Estimated by a model fitted to DFT

| Compound | Method | Remark | Work of separation [J/m²] |
|---|---|---|---|
| rhombohedral NdAlO₃(10-14) deposited on orthorhombic Rh₂O₃(010) | ML-estimated r2SCAN+rVV10 | - | 2.61 |
| cubic ScPtSb(110) deposited on orthorhombic LaCrO₃(100) | ML-estimated r2SCAN+rVV10 | - | 1.81 |
| cubic CoGa(110) deposited on cubic Li₂S(111) | ML-estimated r2SCAN+rVV10 | this method failed a lab check: work of separation | 0.49 |
| I-43d Bi4Ge3O12(100) on Pbca ZnAs(100) | ML-estimated r2SCAN+rVV10 | - | 0.9 |
| orthorhombic Cu₂GeTe₃(121) deposited on cubic NiAl(111) | ML-estimated r2SCAN+rVV10 | - | 2.18 |
| P6422 TaSi2(0001) on Fm-3m Rh(111) | ML-estimated r2SCAN+rVV10 | - | 5.69 |
| Cmcm TaB(010) on P63/mmc Hf(10-11) | ML-estimated r2SCAN+rVV10 | - | 5.15 |
| HfO₂(100) [Pca2₁] deposited on tetragonal AgYTe₂(001) | ML-estimated r2SCAN+rVV10 | - | 0.75 |
| cubic LaS(100) deposited on cubic Na(110) | ML-estimated r2SCAN+rVV10 | - | 0.4 |
| cubic Pb(110) deposited on orthorhombic MoO₃(100) | ML-estimated r2SCAN+rVV10 | this method failed a lab check: work of separation | 0.58 |
| P63/mmc Cd(10-11) on Fm-3m Pd(111) | ML-estimated r2SCAN+rVV10 | - | 3.17 |
| hexagonal NbN(10-10) deposited on orthorhombic AuSn₄(110) | ML-estimated r2SCAN+rVV10 | - | 1.16 |